Surrogate-model predictions

formula; method; remark; work of separation (WoS) [J m⁻²]
cubic nickel(111)/cubic aluminum phosphide (110) junction; surrogate r2SCAN+rVV10; this method failed a lab check: work of separation; 2.51
orthorhombic tin sesquisulfide (001)/orthorhombic germanium selenide (100) junction; surrogate r2SCAN+rVV10; -; 0.29
tetragonal CuMnAs(001)/rhombohedral SnSb2Te4(0001) junction; surrogate r2SCAN+rVV10; this method failed a lab check: work of separation; 1.3
hexagonal vanadium phosphide (10-10)/orthorhombic PtGeSe(010) junction; surrogate r2SCAN+rVV10; this method failed a lab check: work of separation; 1.1